Properties predicted by machine learning for materials that may not exist (not calculations).

## Li6I3N (#15), S_N defect, at the chemical potential limit most favorable to the defect
ML-r²SCAN with HSE06 band edges results
remark: further charges may be stable
formation energy with the Fermi level at midgap: 0.28 eV

## AgEr2AsS2 (#119), Pd_Ag defect, at the chemical potential limit most favorable to the defect
ML-r²SCAN+rVV10 with HSE06 band edges results
remark: further charges may be stable
formation energy with the Fermi level at midgap: 0.78 eV

## MoO2 (P63/mmc), Cl on O's site
an ML model of the study of a defect (r²SCAN+rVV10, against HSE06's band edges) results
remark: further charges may be stable
E_form (mid-gap Fermi level, growth conditions favoring the defect): 2.18 eV

## LiGeSe2 (#2), Sb_Se defect, at the chemical potential limit most favorable to the defect
ML-r²SCAN with HSE06 band edges results
remark: further charges may be stable
formation energy with the Fermi level at midgap: 1.09 eV

## Bi12SnO20 (#197), H_i defect
an ML model of the study of a defect (r²SCAN, against HSE06's band edges, with one trapped carrier's self-interaction removed) results
remark: further charges may be stable
E_form (mid-gap Fermi level, growth conditions favoring the defect): 0.19 eV

## Si5O(PO4)6 (silicon oxide phosphate) (#148), F_O defect, at the chemical potential limit most favorable to the defect
ML-r²SCAN with HSE06 band edges results
remark: further charges may be stable
formation energy with the Fermi level at midgap: 1.32 eV

## Cu3PSe4 (copper selenophosphate) (#121), N_Se defect, at the chemical potential limit most favorable to the defect
ML-r²SCAN with HSE06 band edges results
remark: further charges may be stable
formation energy with the Fermi level at midgap: 1.97 eV

## In4GeS4 (#205), Ga_i defect
an ML model of the study of a defect (r²SCAN, against HSE06's band edges) results
remark: further charges may be stable
E_form (mid-gap Fermi level, growth conditions favoring the defect): 0.73 eV

## Ba2Cu2S3 (#12), Va_S defect, at the chemical potential limit most favorable to the defect
ML-r²SCAN+rVV10 with HSE06 band edges results
remark: further charges may be stable
formation energy with the Fermi level at midgap: 2.64 eV

## Ba6SeS5 (#12), N_S defect, at the chemical potential limit most favorable to the defect
ML-r²SCAN+rVV10 with HSE06 band edges results
remark: further charges may be stable
formation energy with the Fermi level at midgap: 1.57 eV

## FeP4 (iron tetraphosphide) (#15), Sn_i defect
an ML model of the study of a defect (r²SCAN, against HSE06's band edges) results
remark: further charges may be stable
E_form (mid-gap Fermi level, growth conditions favoring the defect): 4.94 eV

## CdS (cadmium sulfide) (#216), H_i defect
an ML model of the study of a defect (r²SCAN, against HSE06's band edges) results
remark: further charges may be stable
E_form (mid-gap Fermi level, growth conditions favoring the defect): 1.17 eV

## CdTe (cadmium telluride) (#186), Be_i defect
an ML model of the study of a defect (r²SCAN, against HSE06's band edges) results
remark: further charges may be stable
E_form (mid-gap Fermi level, growth conditions favoring the defect): 1.69 eV

## Cd4Te3S (#31), Te_S defect, at the chemical potential limit most favorable to the defect
ML-r²SCAN+rVV10 with HSE06 band edges results
remark: further charges may be stable
formation energy with the Fermi level at midgap: -0.07 eV

## BeSi2CN2 (#8), Li_Be defect
an ML model of the study of a defect (r²SCAN, against HSE06's band edges) results
remark: further charges may be stable
E_form (mid-gap Fermi level, growth conditions favoring the defect): 1.13 eV

## BaLa2ZnO5 (#140), Eu_La defect, at the chemical potential limit most favorable to the defect
ML-r²SCAN with HSE06 band edges results
remark: further charges may be stable
formation energy with the Fermi level at midgap: 0.13 eV

## Zn4Se3S (#160), F_i defect
an ML model of the study of a defect (r²SCAN, against HSE06's band edges) results
remark: further charges may be stable
E_form (mid-gap Fermi level, growth conditions favoring the defect): 0.64 eV

## Mg4Te3S (Pmn21), interstitial H, in the growth that favours it most
ML-r²SCAN+rVV10 with HSE06 band edges results
remark: further charges may be stable
formation energy with the Fermi level at midgap: 1.74 eV

## B3ScO6 (R-3), interstitial B, in the growth that favours it most
ML-r²SCAN with HSE06 band edges results
remark: further charges may be stable
formation energy with the Fermi level at midgap: 3.02 eV

## Ag3TaSe2S2 (#31), Va_S defect, at the chemical potential limit most favorable to the defect
ML-r²SCAN with HSE06 band edges results
remark: further charges may be stable
formation energy with the Fermi level at midgap: 1.99 eV

## SnGe3Te8 (#199), H_i defect
an ML model of the study of a defect (r²SCAN+rVV10, against HSE06's band edges) results
remark: further charges may be stable
E_form (mid-gap Fermi level, growth conditions favoring the defect): 1.24 eV

## Ca3Mg3NiSe7 (#62), Va_Se defect, at the chemical potential limit most favorable to the defect
ML-r²SCAN+rVV10 with HSE06 band edges results
remark: further charges may be stable
formation energy with the Fermi level at midgap: 2.24 eV

## Ag2GaInTe4 (#82), Ga_In defect, at the chemical potential limit most favorable to the defect
ML-r²SCAN+rVV10 with HSE06 band edges results
remark: further charges may be stable
formation energy with the Fermi level at midgap: 0.02 eV

## TeSe5 (#5), H_i defect, at the chemical potential limit most favorable to the defect
ML-r²SCAN+rVV10 with HSE06 band edges results
remark: further charges may be stable
formation energy with the Fermi level at midgap: 1.58 eV

## MgHg2S3 (Imm2), interstitial B
an ML model of the study of a defect (r²SCAN+rVV10, against HSE06's band edges) results
remark: further charges may be stable
E_form (mid-gap Fermi level, growth conditions favoring the defect): 1.00 eV

## MgSb2O4 (P42/mbc), Ni on Mg's site, in the growth that favours it most
ML-r²SCAN with HSE06 band edges results
remark: further charges may be stable
formation energy with the Fermi level at midgap: 0.15 eV

## Tl2MnZr2Te6 (#4), Va_Tl defect
an ML model of the study of a defect (r²SCAN+rVV10, against HSE06's band edges, with one trapped carrier's self-interaction removed) results
remark: further charges may be stable
E_form (mid-gap Fermi level, growth conditions favoring the defect): -0.15 eV

## Ga3AlSb4 (P-43m), Ca on Ga's site, in the growth that favours it most
ML-r²SCAN+rVV10 with HSE06 band edges results
remark: further charges may be stable
formation energy with the Fermi level at midgap: 1.82 eV

## Cd4TeSe3 (#25), Sb_Te defect
an ML model of the study of a defect (r²SCAN+rVV10, against HSE06's band edges, with one trapped carrier's self-interaction removed) results
remark: further charges may be stable
E_form (mid-gap Fermi level, growth conditions favoring the defect): 0.90 eV

## GaNb3O9 (Pmc21), interstitial F
an ML model of the study of a defect (r²SCAN, against HSE06's band edges) results
remark: further charges may be stable
E_form (mid-gap Fermi level, growth conditions favoring the defect): 1.76 eV

## Cu3GaAl2Se6 (C2), Fe on Cu's site, in the growth that favours it most
ML-r²SCAN with HSE06 band edges results
remark: further charges may be stable
formation energy with the Fermi level at midgap: 0.53 eV

## kotoite-type cadmium orthoborate, Be_i defect
an ML model of the study of a defect (r²SCAN, against HSE06's band edges) results
remark: further charges may be stable
E_form (mid-gap Fermi level, growth conditions favoring the defect): 0.65 eV